Machine-learning estimates, not calculations

ML-estimated HSE06 hybrid DFT run on gallium nitride, N_i-Cu_i pair finished: binding energy of the complex for Cu_i^{•} + N_i^{•} → (Cu_i–N_i)^{••} (positive = bound) = -0.06 eV